Machine-learning estimates, not calculations

crystal; system; theory; binding energy evaluated at mid-gap [eV]
wurtzite AlN; complex of a single Mn atom replacing Al and substitutional C on the Al site at nearest-neighbour separation; surrogate HSE06; 0.97